This document contains no calculations or measurements, only machine-learned estimates of what each named method would give. Some random noise has been added.

Going by ML-predicted HSE06, the cluster binding energy (isolated neutral vacancy and dopants minus the neutral cluster) for a vacancy with one Se and two Be on neighbouring lattice sites in germanium (Ge) should be about 3.8 eV.
ML-predicted HSE06 pairing energy for neutral defects (positive if bound) for the H_i–Ru_Si pair in zincblende SiGe (F-43m, No. 216, ordered arrangement of the alloy atoms): 2.3 eV.
Within the ML-predicted HSE06 approximation, the binding energy (positive if they attract) (between neutral defects) for C at an interstitial site adjacent to Si-site Br in zinc blende Si$_{0.5}$Ge$_{0.5}$ (F$\bar{4}$3m, cubic, ordered alloy structure) takes the value 1.6 eV.
The ML-predicted HSE06 prediction for the total binding energy (neutral cluster relative to all its separate neutral parts, positive if bound) of the vacancy-centred InTe3V cluster in diamond cubic Si (Fd-3m) is 9.6 eV.
Next is a vacancy whose nearest neighbours include two Ge and two Bi in diamond cubic Si (Fd-3m) (remark: all defects neutral), where ML-predicted HSE06 puts the total binding energy at about 4.9 eV.
If you need the complex binding energy for neutral defects (> 0 is attractive) for La on Ge's site next to interstitial Co in zinc-blende SiGe (F-43m, an ordered alloy), ML-predicted HSE06 gives 2.2 eV.
Property: interstitial detachment energy (cost of moving the added interstitial far from the cluster, all species neutral); system: the complex formed when an extra Co atom between lattice sites joins the Be3V cluster in silicon-I; ML-predicted HSE06 value: 1.9 eV.
Evaluating the complex binding energy (neutral pair from neutral constituents, isolated defects minus complex) for Ta at an interstitial site neighboring W at an interstitial site ($\mathrm{Ta_{i}}$–$\mathrm{W_{i}}$) in α-Ge with ML-predicted HSE06 gives 1.3 eV.
Within ML-predicted HSE06, the interstitial trapping energy for a single ZnV defect in diamond cubic Si (Fd-3m) after capturing an interstitial S atom (remark: all defects neutral) comes to about 5.3 eV.
